In$_{3}$Sr$_{2}$Zn$_{2}$ (Cmcm) by ML-PBEsol+SOC → intrinsic resistivity at 300 K 40.9 μΩ-cm